cubic Pd4PtSb7 (space group P-43m, #215) by ML-r²SCAN => estimated bandgap 0.00 eV